Rough figures, taken from calculations and perturbed at random.

At the approximate r2SCAN meta-GGA level, the migration barrier (in all three dimensions) for O interstitial migration in diamond-cubic C (neutral charge state) is 3.19 eV.
The short answer is that the approximate r2SCAN meta-GGA migration barrier (within the (0 0 1) plane) for Pt interstitial migration in tetragonal SnO (neutral charge state) is 0.68 eV.
Next is In migration by the vacancy mechanism in GaP (F-43m, zinc-blende, on Ga's site, paired with a vacancy of Ga, charge -3) (remark: The r2SCAN search in 216 sites also met a path whose top is at only about 2.1 eV), where approximate r2SCAN meta-GGA puts the migration barrier (in all three dimensions) at 2.32 eV.
For Zn interstitial migration in orthorhombic YF3 (neutral charge state), the approximate r2SCAN meta-GGA migration barrier (along [0 1 0]) is 0.62 eV.
Approximate HSE06 hybrid DFT migration barrier (in all three dimensions) for Au interstitial migration in bixbyite Y2O3 (1- charge state): about 1.92 eV.
For La interstitial migration in zinc-blende ZnS (3+ charge state), we find the approximate HSE06 hybrid DFT migration barrier (in all three dimensions) to be 1.03 eV.
Using approximate r2SCAN meta-GGA, we find that the migration barrier (in all three dimensions) for diffusion of Co-site Sn via Co vacancies in fluorite-type CoSi2 (remark: In r2SCAN the search met a form with two or more host atoms on other elements' sites, 1.5 eV under the path's top) is about 3.01 eV.
The migration barrier (along [1 0 0]) obtained with approximate HSE06 hybrid DFT for diffusion of O-site S via O vacancies in polar orthorhombic HfO2 (neutral charge state) (remark: At the highest saddle the closed shell isn't the lowest electronic state) is about 2.96 eV.
Here the migration barrier (within the (0 0 1) plane) for Ru interstitial migration in tetragonal SnO (1+ charge state, unpaired electrons: 1) (remark: The search reached its limit of time before it had tried every likely hop, so a lower path is likelier than usual) is given by approximate r2SCAN meta-GGA as about 0.84 eV.
If approximate r2SCAN meta-GGA is used for diffusion of Ir-site Cr via Ir vacancies in Ir, the resulting migration barrier (in all three dimensions) is 2.31 eV.
System: Ag migration by the interstitial mechanism in LaAlO3 (R-3c, rhombohedral, charge +1); functional: approximate r2SCAN meta-GGA; migration barrier (in all three dimensions): 0.75 eV.
Within the approximate HSE06 hybrid DFT approximation, the migration barrier (within the (0 0 1) plane) for O interstitial migration in 4H-SiC (2- charge state) takes the value 3.32 eV.
Our approximate r2SCAN meta-GGA estimate of the migration barrier (in all three dimensions) for diffusion of O-site S via O vacancies in bixbyite Y2O3 (2+ charge state) is 2.64 eV.
Density functional theory with approximate r2SCAN meta-GGA puts the migration barrier (within the (0 0 1) plane) for Ge interstitial migration in bulk 2H-WS2 (neutral charge state) (remark: r2SCAN's barrier changed by -0.12 eV from the smaller supercell to the larger, so it may not be converged in the cell's size) at 1.3 eV.
Our approximate HSE06 hybrid DFT estimate of the migration barrier (along [0 0 1]) for diffusion of O-site C via O vacancies in α-quartz GeO2 (2- charge state) is about 3.3 eV.
Next is diffusion of C-site Si via C vacancies in diamond-cubic C (2- charge state), where approximate r2SCAN meta-GGA puts the migration barrier (in all three dimensions) at 7.53 eV.
The approximate r2SCAN meta-GGA value of the migration barrier (in all three dimensions) for H interstitial migration in rhombohedral YOF (1- charge state) is 1.4 eV.
Checked the approximate r2SCAN meta-GGA migration barrier (in all three dimensions) for N interstitial migration in GaAs (neutral charge state, unpaired electrons: 1) and got about 1.9 eV.
